Surrogate-model predictions

{"compound": "monoclinic ZrO2", "space_group": "P21/c", "system": "complex of a Zn_Zr substitution and a lithium atom at an interstitial site", "method": "surrogate HSE06", "fixed-charge binding energy (q = 0) [eV]": 1}
{"compound": "c-Si", "system": "complex of Mg on the Si sublattice and a single Al atom replacing Si at nearest-neighbour separation", "method": "ML-HSE06", "pair binding energy at total charge +1 [eV]": 1.34}
{"compound": "HfZrO4", "space_group": "Pc", "system": "nearest-neighbour configuration of substitutional Lu on the Zr site and Al at a site normally held by Zr, an ordered alloy", "method": "estimated HSE06", "equilibrium binding energy at the conduction band's bottom [eV]": -0.05}
{"compound": "zinc-blende CdTe", "space_group": "F-43m", "system": "Cu interstitial beside Si substituting for Cd", "method": "estimated HSE06", "binding energy of the neutral pair [eV]": 0.47}